# Estimates from a network trained on simulations for materials that may not exist

Calculations on BiAs3Se3S3 in Pmc21 with ML-r2SCAN+rVV10 yield an elastic constant (C66) of 27.5 GPa.
With ML-r²SCAN, we obtain for Nb4WRh3 in P4/mmm an elastic constant (C66) of 48.8 GPa.
Calculations on CaCuSr14O16 in Pmmm with ML-r²SCAN yield an elastic constant (C66) of 60.9 GPa.
With ML-r2SCAN+U and HSE06, we obtain for MnHfSnS6 in P42nm an elastic constant (C66) of 66.8 GPa.
With ML-r2SCAN+rVV10, we obtain for Ba3Mg2As4 in C2/m an elastic constant (C66) of 28.6 GPa.
With ML-r²SCAN, we obtain for Ca5MgIn6 in Immm an elastic constant (C66) of 33.1 GPa.
With ML-r2SCAN+U+rVV10, we obtain for K2MnCl4 in I4/mmm an elastic constant (C66) of 11.0 GPa.
With ML-r²SCAN, we obtain for HfNbRh2 in I4/mmm an elastic constant (C66) of 101.2 GPa.
With ML-r²SCAN, we obtain for HfCr2B2 in P4/mbm an elastic constant (C66) of 193.0 GPa.
With ML-r2SCAN+rVV10 and r2SCAN, we obtain for Na2HgTeI2 in Cmc21 an elastic constant (C66) of 3.6 GPa.
With ML-r2SCAN+rVV10, we obtain for Y6Bi2As3Te in C2/m an elastic constant (C66) of 40.2 GPa.
Calculations on AlGeRh in Cmcm with ML-r²SCAN yield an elastic constant (C66) of 67.2 GPa.
Calculations on AsSbTe in Pnma with ML-r2SCAN+rVV10 yield an elastic constant (C66) of 24.7 GPa.
Calculations on Sn3O2(OTl)Cl in Pmc21 with ML-r2SCAN+rVV10 yield an elastic constant (C66) of 17.7 GPa.
Calculations on Sr4BiAs2P in P2/m with ML-r2SCAN+rVV10 yield an elastic constant (C66) of 25.7 GPa.
Calculations on C14H18Cl2Sc2O2 in P-1 with ML-r2SCAN+rVV10 yield an elastic constant (C66) of 6.2 GPa.